In place of calculations or measurements, all entries below give a machine-learned model's estimate of what the named method would yield. Some random noise has been added.

With the ML-DFT-HSE06 functional, the association energy (isolated defects minus complex) for neutral defects for the N-Sr pair (N<sub>i</sub>–Sr<sub>Ge</sub>) in zinc blende SiGe (ordered mixed crystal) works out to 2.70 eV.
For a Bi–Zr defect pair (Bi_Ge–Zr_i) in zinc-blende GeSi (F-43m, cubic, chemically ordered alloy), ML-DFT-HSE06 gives the association energy (energy released on pairing) for neutral pair from neutral constituents as 0.1 eV.
The ML-DFT-HSE06 number for the Eb (positive = bound) for neutral pair from neutral constituents of the vanadium interstitial neighboring a substitutional rhenium impurity in diamond cubic silicon (Fd-3m) is 2.2 eV.
System: a defect pair of a substitutional antimony dopant and copper at an interstitial site in Ge; functional: ML-DFT-HSE06; E<sub>bind</sub> for neutral pair from neutral constituents (positive means attraction): 0.29 eV.
Q: What is the ML-DFT-HSE06 binding energy for neutral pair from neutral constituents (positive means attraction) for Pt in an interstitial position complexed with a substitutional O impurity at the Ge site in zinc-blende Si0.5Ge0.5 (an ordered alloy)? A: 2.2 eV.
In this work, the neutral-interstitial binding energy for an extra Pt atom between lattice sites added to a vacancy decorated with three Te on adjacent substitutional sites in silicon-I at the ML-DFT-HSE06 level is 1.72 eV.
If you need the binding energy (positive if they attract) (between neutral defects) for the complex formed by a Sr dopant on a Si site and an Ag dopant on a Si site in zinc-blende SiGe (ordered alloy structure), ML-DFT-HSE06 gives about 1.02 eV.
The ML-DFT-HSE06 value of the binding energy of the complex (neutral pair from neutral constituents, > 0 is attractive) for a defect pair of interstitial cobalt and a substitutional nickel atom in Ge is 1.7 eV.
As for Au on Si's site next to Cd on Ge's site in zinc-blende SiGe (F-43m, an ordered alloy), the binding energy (positive if they attract) (between neutral defects) with ML-DFT-HSE06 comes out at 0.84 eV.
The short answer is that the ML-DFT-HSE06 incremental binding energy (separate cluster and interstitial minus the combined complex, all neutral) for the defect in silicon-I made by adding one Ta atom in an interstitial position to a vacancy decorated with one Sn on adjacent substitutional sites is 2.44 eV.
The entry for Al at a substitutional site complexed with a F interstitial defect in Ge records the ML-DFT-HSE06 pairing energy (energy released on pairing) for neutral defects as 1.63 eV.
